Estimated by a model fitted to DFT

We ran ML-estimated r2SCAN+rVV10 on Cmcm ScSi(010) on Cmcm SrSn(111) and found that its work of separation is 1.26 J/m².
We ran ML-estimated r2SCAN+rVV10 on tetragonal Pd4Se(100) on top of orthorhombic Pd3B(001) and found that its work of separation is 3.3 J/m².
We ran ML-estimated r2SCAN+rVV10 on cubic titanium carbide (100) on top of tetragonal zirconium silicon selenide (001) and found that its work of separation is 0.43 J/m².
We ran ML-estimated r2SCAN+rVV10 on hexagonal lanthanum(0001) on top of hexagonal NbAu2(10-10) and found that its work of separation is 3.14 J/m².
We ran ML-estimated r2SCAN+rVV10 on Tl(0001) on Al2O3(100) (β-gallia structure) (remark: this method failed a lab check: a work of adhesion's change between two substrates) and found that its work of separation is 0.45 J/m².
We ran ML-estimated r2SCAN+rVV10 on monoclinic niobium diantimonide (20-1) on top of hexagonal technetium(0001) and found that its work of separation is 2.9 J/m².
We ran ML-estimated r2SCAN+rVV10 on hexagonal titanium aluminum carbide 312 (0001) on top of rhombohedral CaSnF6(11-20) (remark: this method failed a lab check: work of separation) and found that its work of separation is 3.5 J/m².
We ran ML-estimated r2SCAN+rVV10 on monoclinic hafnium oxide (10-1) on top of trigonal hafnium diselenide (0001) and found that its work of separation is 0.37 J/m².
When monoclinic hafnium tritelluride (001) on top of cubic hafnium nitride (100) is calculated with ML-estimated r2SCAN+rVV10, the work of separation is 1.42 J/m².
We ran ML-estimated r2SCAN+rVV10 on cubic sodium bromide (100) on top of tetragonal Ca2ZnN2(001) and found that its work of separation is 0.35 J/m².
We ran ML-estimated r2SCAN+rVV10 on Fd-3m YNi2(111) on Pm-3m Cu3Au(100) and found that its work of separation is 3.45 J/m².
When tetragonal zirconium monosulfide (001) on top of cubic gallium phosphide (110) is calculated with ML-estimated r2SCAN+rVV10 (remark: this method failed a lab check: work of separation), the work of separation is 0.41 J/m².
We ran ML-estimated r2SCAN+rVV10 on I4/mmm HfH2(101) on Pm-3n Nb3Sn(100) and found that its work of separation is 2.54 J/m².
We ran ML-estimated r2SCAN+rVV10 on tetragonal lead chlorofluoride (001) on top of hexagonal tungsten diselenide (0001) and found that its work of separation is 0.26 J/m².
We ran ML-estimated r2SCAN+rVV10 on orthorhombic nickel monosilicide (011) on top of tetragonal terbium arsenate (110) (remark: this method failed a lab check: work of separation) and found that its work of separation is 1.3 J/m².
When cubic yttrium oxide (110) on top of cubic lanthanum aluminate (110) is calculated with ML-estimated r2SCAN+rVV10, the work of separation is 1.7 J/m².